Machine-learning estimates, not calculations

Q: What does ML-r2SCAN+rVV10 give for Cmcm ZrSi2(010) on I4/mcm CoSn2(101)?
A: The work of separation W_sep is 2.25 J/m².